Machine-learning estimates, not calculations

We ran ML-predicted hybrid DFT (HSE06) on a N interstitial neighboring In on the Hf site in monoclinic hafnium oxide (remark: shallow levels aren't counted) and found that its transition level above valence band (-2/-4) is 3.92 eV. When Ge on the Al site neighboring Be on the Al site in alpha-alumina (R-3c) is calculated with ML-predicted hybrid DFT (HSE06) (remark: shallow levels aren't counted), the transition level above valence band (0/-2) is 6.08 eV. We ran surrogate hybrid DFT (HSE06) on Si on the Ge site neighboring Al on the Ge site in rutile germanium dioxide (P42/mnm) (remark: shallow levels aren't counted) and found that its transition level above valence band (0/-1) is 0.38 eV. We ran surrogate hybrid DFT (HSE06) on Cu on Sn's site next to Se on O's site in rutile SnO2 (P42/mnm) (remark: shallow levels aren't counted) and found that its transition level above valence band (+3/+2) is 0.85 eV. When Ga on Zn's site next to Ta on Zn's site in wurtzite ZnO (P63mc) is calculated with ML-hybrid DFT (HSE06) (remark: shallow levels aren't counted), the transition level above valence band (+3/+2) is 1.78 eV. We ran estimated hybrid DFT (HSE06) on Ta on the C site neighboring Lu on the C site in zinc-blende silicon carbide (remark: shallow levels aren't counted) and found that its transition level above valence band (+2/+1) is 1.24 eV. We ran estimated hybrid DFT (HSE06) on a Na interstitial neighboring a F interstitial in quartz (silica) (P3221) (remark: shallow levels aren't counted) and found that its transition level above valence band (+1/0) is 0.89 eV. We ran surrogate hybrid DFT (HSE06) on a vacancy neighboring a W substitutional in diamond (carbon) (remark: shallow levels aren't counted) and found that its transition level above valence band (-1/-2) is 4.57 eV. When Cd on Hf's site next to Sc on Zr's site in HfZrO4 (Pc) (an ordered alloy) is calculated with estimated hybrid DFT (HSE06) (remark: shallow levels aren't counted), the transition level above valence band (-1/-3) is 1.39 eV. When a Zr vacancy neighboring Mg on the Zr site in monoclinic zirconia (P21/c) is calculated with ML-predicted hybrid DFT (HSE06) (remark: shallow levels aren't counted), the transition level above valence band (-4/-6) is 2.62 eV. We ran ML-hybrid DFT (HSE06) on S on the N site neighboring Fe on the Si site in β-silicon nitride (remark: shallow levels aren't counted) and found that its transition level above valence band (+1/0) is 0.57 eV. We ran surrogate hybrid DFT (HSE06) on Se on Si's site next to vanadium (V, which isn't a vacancy) on Si's site in diamond cubic Si (Fd-3m) (remark: shallow levels aren't counted) and found that its transition level above valence band (+1/0) is 0.98 eV. We ran estimated hybrid DFT (HSE06) on Zr on the Al site neighboring Zn on the Al site in wurtzite aluminum nitride (remark: shallow levels aren't counted) and found that its transition level above valence band (0/-1) is 5.08 eV.